Predictions of a model fitted to DFT

We ran ML-r2SCAN+U on sodium cobalt phosphate [No. 14] and found that its elastic stiffness C13 is 37 GPa.